Surrogate-model predictions

crystal, theory, remark, W_sep [J m⁻²]
Be (0001) on top of α-silicon nitride-type Si₃N₄ (0001), ML-predicted r2SCAN+rVV10, this method failed its lab check, 2.1
trigonal Ta₂C (011̄1)/cubic YMg (110) interface, ML-predicted r2SCAN+rVV10, -, 2.7